At the ML-r2SCAN+rVV10 level, C11H14CuN4O7 (Cc, No. 9) shows an effective mass of electrons of 25 m₀. According to ML-DFT-r2SCAN, SrCuInP2 (P1, No. 1) has an effective mass of electrons of 0.4 m₀. According to ML-r2SCAN+rVV10, C3H7BaAs3O3S3 (P21/c, No. 14) has an effective mass of electrons of 1.8 m₀. According to ML-r2SCAN+rVV10, C10H10Cl2N2 (C2/c, No. 15) has an effective mass of electrons of 4 m₀. At the ML-r2SCAN+rVV10 level, C4H14Cl4N2Pd (P21/c, No. 14) shows an effective mass of electrons of 2.4 m₀. According to ML-r2SCAN+rVV10, Na2Li2TiSe4 (I-42m, No. 121) has an effective mass of electrons of 2.6 m₀. At the ML-r2SCAN+rVV10 level, C10H24GaP3 (P-1, No. 2) shows an effective mass of electrons of 1.5 m₀. At the ML-DFT-r2SCAN level, Y3In3Sb2O14 (C2/m, No. 12) shows an effective mass of electrons of 0.4 m₀. At the ML-DFT-r2SCAN level, alpha-bismuth octaborate shows an effective mass of electrons of 2.2 m₀. At the ML-r2SCAN+rVV10 level, FrMg2AlSiTe6 (P-1) shows an effective mass of electrons of 0.8 m₀. According to ML-r2SCAN+rVV10, Pb11H16O6 (P21, No. 4) has an effective mass of electrons of 0.7 m₀. At the ML-DFT-r2SCAN level, CaAu2F8 (I422, No. 97) shows an effective mass of electrons of 2.6 m₀. According to ML-DFT-r2SCAN, strontium tetrafluoroborate (C2/m, No. 12) has an effective mass of electrons of 0.7 m₀. At the ML-DFT-r2SCAN level, copper aluminate (C2/m, No. 12) shows an effective mass of electrons of 9 m₀. At the ML-r2SCAN+U level, Ra4FeRuO8 (Cmmm, No. 65) shows an effective mass of electrons of 4 m₀. At the ML-r2SCAN+rVV10 level, Ag4Cl3Br (I-42m, No. 121) shows an effective mass of electrons of 0.3 m₀. At the ML-DFT-r2SCAN level, Cs2Li2TiO4 (P-1, No. 2) shows an effective mass of electrons of 0.7 m₀. At the ML-DFT-r2SCAN level, Y3Zr2InMoN8 (P-1, No. 2) shows an effective mass of electrons of 1.0 m₀. According to ML-DFT-r2SCAN, CuNpS2 (Pnma) has an effective mass of electrons of 1.7 m₀. According to ML-r2SCAN+U, MnPd2F9 (C2, No. 5) has an effective mass of electrons of 1.8 m₀. According to ML-r2SCAN+rVV10, Rb2SrCaBr6 (P21/c, No. 14) has an effective mass of electrons of 0.4 m₀. At the ML-DFT-r2SCAN level, Rb2BaV4O12 (P4/nbm, No. 125) shows an effective mass of electrons of 9 m₀. At the ML-DFT-r2SCAN level, Na2BiInSe4 (Pnma, No. 62) shows an effective mass of electrons of 0.5 m₀. At the ML-DFT-r2SCAN level, K4Mg2U3TaO15 (P2/m, No. 10) shows an effective mass of electrons of 14 m₀. At the ML-r2SCAN+rVV10 level, Tl4Ce3YS8 (R-3m, No. 166) shows an effective mass of electrons of 6 m₀. At the ML-r2SCAN+rVV10 level, C6N2Se2S2Cl2 (P21/c, No. 14) shows an effective mass of electrons of 2.3 m₀. At the ML-r2SCAN+U level, CuGe2(AsO4)2 (P-1, No. 2) shows an effective mass of electrons of 13 m₀. According to ML-DFT-r2SCAN, V2RuSi6 (C2) has an effective mass of electrons of 0.9 m₀. According to ML-DFT-r2SCAN, K2MgMo2O8 (R-3m, No. 166) has an effective mass of electrons of 7 m₀. At the ML-r2SCAN+rVV10 level, Cs2F2Te (C2/c, No. 15) shows an effective mass of electrons of 1.1 m₀. At the ML-DFT-r2SCAN level, K3Na2OsO6 (C2/m, No. 12) shows an effective mass of electrons of 5 m₀. According to ML-r2SCAN+rVV10, O24H31BN9In (R3m, No. 160) has an effective mass of electrons of 8 m₀.